Estimates, from a fitted model

For each compound: ML-estimated melting point [K]; ML-estimated highest phonon frequency [meV]; ML-estimated atomic volume [Å^3]; ML-estimated thermal expansion coefficient α [10⁻⁶ K⁻¹]
V2.93Fe1.07 1700 43 12.8 8.2
K2Mo7O22 1000 130 14.0 17.9
Ge6Cl4O2 600 81 24 22.3
Be10Al3Sc2Sn3Au3 1400 70 14.2 11.2
Ta0.92Nb0.08Ge0.99 1900 38 16.7 8.7
Pt3Si2S2 (I2_13) 1200 65 16.7 10.5
LiAlI4 590 48 38 29.9
Li7Pt2 990 55 14.2 26.3
Rb2Sn(PS3)2 840 73 27 25.7
Eu3Sb2S2 1600 33 29 16.4
Ca6S5O 2400 39 22 14.0
Ba3P (I-4) 980 20 51 26.1
Na2Lu3Cu3 860 26 23 22.4
Cs6Y2RhF15 1100 64 20 24.9
Ti3Co 1400 38 15.2 10.0
K10Ga6In3 740 25 35 33.4
DyV2 1500 34 19.0 7.6
Cs2LaBr5 990 19 39 34.5
Ta2C0.782Si0.138 3100 82 14.1 6.8
Ba5O3 1300 32 38 23.5
NbAu 1900 24 17.2 9.4
Na8CeO6 1300 59 14.2 22.2
FeTeCl 950 38 23 21.5
TiLa2 1100 21 30 9.6
Tl3ZnBr5 600 20 32 29.8
HoReB4 2600 110 10.2 6.5
ZrGa3Te3 1100 31 27 14.9
Zn10GeSe2S10 1500 46 20 8.0
TiDy2 1400 21 26 10.0
Sr3Gd 1100 13 48 23.0
CdGa4Sb4Se 1000 30 28 6.9
Br3Tm 1200 26 34 23.3